Mg4Rh2IAuSb4(112) [I-4, no. 82] by ML-RPBE → adsorption energy of H by RPBE -0.23 eV
Ba4C2Cl [Imma] by ML-r2SCAN+rVV10 → predicted band gap 0.00 eV
ordered CsTe0.5S1.5(11-1) [P21/c, no. 14], from the bulk band edges by ML-HSE06 → ionization potential 5.14 eV
Li6BiHf [P4/mmm, no. 123] by ML-PBEsol → shear modulus 16.4 GPa
orthorhombic CaTiO3(010) on cubic InP(110) by ML-r2SCAN+rVV10 with HSE06 band edges → valence offset (film less substrate) -2.41 eV
TbPt2In(301) [Pnma, no. 62] by ML-r²SCAN → surface energy 1.23 J/m²
Y2Pb2O7(110) [Fd-3m, no. 227] by ML-r²SCAN → ionization potential 5.63 eV
K2NiTe2 [Immm, no. 71] by ML-r²SCAN → predicted band gap 0.66 eV
a-Ge20Se33Pb47 by ML-r2SCAN+rVV10 (remark: a learned potential made the glass) → formation energy -0.23 eV/atom
SrCaSi [Pnma, no. 62], point defect C_Si, growth conditions most conducive to defect formation by ML-r2SCAN with HSE06 band edges (remark: further charges may be stable) → formation energy with Fermi level in mid gap 1.88 eV
PdSbTe4(01-18) [R32, no. 155] by ML-r²SCAN → work function 4.76 eV
Im-3m Na(110) on Pbcn MgNb2O6(010) by ML-r2SCAN+rVV10 (remark: this method failed a lab check) → work of separation 0.93 J/m²